The numbers that follow are not calculations or measurements: all are machine-learned estimates of what the specified method would give. Some random noise has been added.

With the surrogate HSE06 hybrid DFT functional, the defect-pair binding energy for WS<sub>2</sub> monolayer containing the scandium-on-W substitution and the phosphorus-on-S substitution as nearest neighbours (remark: all defects neutral) works out to 0.89 eV.
Surrogate HSE06 hybrid DFT predicts the binding energy Eb (neutral pair from neutral constituents, isolated defects minus complex) for interstitial N next to interstitial S in wurtzite ZnO (P63mc) to be 2.82 eV.
Surrogate HSE06 hybrid DFT pairwise binding energy for sulfur substituting for Se and one arsenic atom in place of a host Mo atom on neighbouring sites in MoSe<sub>2</sub> monolayer (remark: all defects neutral): about 0.6 eV.
The surrogate HSE06 hybrid DFT value of the binding energy Eb for neutral defects (> 0 is attractive) for the S–Sn complex (S_i–Sn_Si) in zinc-blende silicon carbide is 0.7 eV.
With surrogate HSE06 hybrid DFT, the pairing energy for neutral pair from neutral constituents (positive if bound) for the vacancy-Cl pair (V_{Y}–Cl_{O}) in cubic yttria (#206) is 5.85 eV.
The surrogate HSE06 hybrid DFT result for the pair binding energy for neutral defects (> 0 is attractive) of Au on B's site next to Si on N's site in h-BN (P63/mmc) is 4.9 eV.
